Machine-learning estimates, not calculations

Mg (10-10) (P6_3/mmc) deposited on ZrMo2 (110) (Fd-3m)
functional: ML-r2SCAN+rVV10
work of interfacial separation: 2.6 J/m2

Al (100) (Fm-3m) deposited on RuP2 (101) (Pnnm)
functional: ML-r2SCAN+rVV10
remark: this method failed a lab check: work of separation
work of interfacial separation: 2.4 J/m2

SrTl (110) (Pm-3m) deposited on BaTiO3 (010) (Amm2)
functional: ML-r2SCAN+rVV10
remark: this method failed a lab check: work of separation
work of interfacial separation: 1.7 J/m2

Zr2InN (0001) (P6_3/mmc) deposited on CuTe (001) (Pmmn)
functional: ML-r2SCAN+rVV10
work of interfacial separation: 2.4 J/m2